At 300 K, Cl1 H1 O4 has an ML-estimated dielectric constant of 4.55.
Update: O4 Pd1 Te1 (No. 15) ML-estimated low-frequency dielectric constant is 10.1.
The room-temperature ML-estimated static dielectric constant of Ag2 As4 Mn1 O12 comes to 10.
Caption: Cs3 Nb5 O14 unit cell. ML-estimated static dielectric constant: 19.